Estimates from a network trained on simulations for materials that may not exist.

CaNb3Zn2 in P4/mmm, (001) surface / ML-DFT-r2SCAN / specific surface energy: 0.80 J/m2
NbFeSb in F-43m / ML-DFT-r2SCAN / isotopically pure average lattice thermal conductivity at 300 K (r2SCAN, BTE): 33 W/(m·K)
GaMo₆Ge in #200, (2 1 0) face / an ML model of the study of adsorption in HSE06+D4 (starting from r2SCAN's structures) / ΔE_O* (HSE06+D4): -1.62 eV
Ta₂O₅(111) (B-type pentoxide structure) with a Pb(111) overlayer / ML-r2SCAN+rVV10 with HSE06 band edges / barrier height Φ_Bn: 0.88 eV
ZrO₂ with a RhRe overlayer, interfacial oxygen 7 nm⁻² / ML-DFT-r2SCAN (remark: a learned potential made the glass; this method failed a lab check) / eWF: 5.40 eV
LaHoSb₂Mo₄O₁₈ in #14 / ML-DFT-r2SCAN / hole eff. mass: 10.9 m₀
SmLaCsP₉O₂₆ in #4 / ML-DFT-r2SCAN / modulus of elasticity in shear: 28.7 GPa
Mg₃NF₃ in #221 / an ML model of an optimally tuned hybrid / predicted band-gap energy: 6.83 eV
junction between In₀.₀₆₂₅Al₀.₉₃₇₅As₀.₀₆₂₅P₀.₉₃₇₅ and GaAs, pseudomorphic on GaAs(001) / ML-HSE06 with spin–orbit coupling (remark: this method failed a lab check) / conduction band offset ΔE_c (positive if lower in In₀.₀₆₂₅Al₀.₉₃₇₅As₀.₀₆₂₅P₀.₉₃₇₅): 0.25 eV
Re(0001) on Ca-ended CaSnO3(010) (orthorhombic perovskite structure) / ML-r2SCAN+rVV10 (remark: this method failed a lab check) / work of separation: 1.20 J/m2
TeO₂(101) (paratellurite structure) with a Pt(001) overlayer / ML-r2SCAN+rVV10 with HSE06 band edges / barrier height Φ_Bn: 2.09 eV
PaCuKSe₃ in #63 / ML-r2SCAN+rVV10 / hole eff. mass: 27.8 m₀
In₁₂Ge₃Te₄Se₈ in #63, for T = 300 K / ML-r2SCAN+rVV10 / lattice contribution to thermal conductivity in the isotopically pure limit: 1.69 W/(m·K)
Co(0001) on SnO2(100) (rutile structure) / ML-r2SCAN+rVV10 with HSE06 band edges / barrier height Φ_Bn: -0.24 eV
GaHf₃NaO₈ in #146 / ML-DFT-r2SCAN / hole eff. mass: 4.9 m₀
NbMn3O8 in Cm, neutral Nb vacancy, Nb-rich / ML-r2SCAN+U / formation enthalpy: 11.55 eV